At the ML-HSE06 level, TiW₄O₈ (R-3m) shows an electronic permittivity of 9. At the ML-r2SCAN level, TeO₃ (P6₃/m) shows an electronic permittivity of 3.4. At the ML-HSE06, on the structure from r²SCAN+rVV10 level, Cs3AuPb4 (Pmmn) shows an electronic permittivity in HSE06 of 10. According to ML-r2SCAN, langasite-type Ca₃Ga₃TaSi₂O₁₄ has an electronic permittivity of 3.3. At the ML-r2SCAN level, Mg₂Be₂ZnW₂O₁₁ (P-1) shows an electronic permittivity of 4.2. According to ML-HSE06, CsLiTe (P4/nmm) has an electronic permittivity of 4.3. According to ML-r²SCAN+rVV10 and HSE06, CsMnP (P4/nmm) has an electronic permittivity of 6.8. At the ML-r²SCAN and r²SCAN+rVV10 level, Rb₂Sr₂Bi₃Br₁₅ (P1) shows an electronic permittivity of 3.9. At the ML-r2SCAN level, KY₃GaSbO₉ (P3m1) shows an electronic permittivity of 3.6. According to ML-r2SCAN, Ba8HfTi3Ru4O24 (P1) has an electronic permittivity of 7.8. At the ML-r2SCAN level, Al₂Zn₂Sb₂TeS (Pca2₁) shows an electronic permittivity by r2SCAN of 8. At the ML-HSE06 level, SrZr₃O₄F₆ (Fm-3m) shows an electronic permittivity of 3.3. According to ML-r2SCAN, NaRhO₂ (P2) has an electronic permittivity of 6.7. At the ML-r2SCAN level, SrYCuS3 (Cmcm) shows an electronic permittivity of 5.9. At the ML-HSE06 level, SrMn₂P₂ (P-3m1) shows an electronic permittivity of 9. According to ML-HSE06, Cs₃Mn₂CrF₁₂ (P3m1) has an electronic permittivity of 2.3. According to ML-HSE06, W₃MoSe₄S₄ (P-6m2) has an electronic permittivity of 11. At the ML-HSE06 level, Tl₂Ti₄O₉ (C2/m) shows an electronic permittivity of 4.7. According to ML-r2SCAN, Sr₆LaAl(BO₃)₆ (R-3) has an electronic permittivity of 3.1. According to ML-HSE06, ZnInGaTe₂O₂ (P-4) has an electronic permittivity of 6.7. At the ML-HSE06 level, Ga₄Sn₃O₁₂ (P-1) shows an electronic permittivity of 3.8. According to ML-HSE06, K₂HPS₃ (P2₁/c) has an electronic permittivity of 3.2. At the ML-r2SCAN level, Cs₄Sr₄(SbO₃)₃(BO₃) (R3) shows an electronic permittivity by r2SCAN of 3.1. According to ML-HSE06, Mn₂NiGeSbO₁₀ (C2/m) has an electronic permittivity of 5.8. According to ML-HSE06, SrMgO₂ (C2) has an electronic permittivity of 3.0. According to ML-HSE06, C₉H₆N₃O₇Tb (P-1) has an electronic permittivity of 3.0. According to ML-r2SCAN, Ni3PdO4 (I-42m) has an electronic permittivity by r2SCAN of 9. At the ML-r2SCAN level, LiNbF₆ (R-3) shows an electronic permittivity of 2.2. At the ML-HSE06 level, MgSc₂S₄ (Cmc2₁) shows an electronic permittivity of 6.2. At the ML-r²SCAN+U and HSE06 level, Ca₄TiW₇O₁₆ (P-1) shows an electronic permittivity of 5.5. At the ML-r2SCAN level, MgV₂O₆ (C2/c) shows an electronic permittivity of 3.6. At the ML-r²SCANh level, Ba₂Nb₂O₇ (Cmcm) shows an electronic permittivity of 4.3.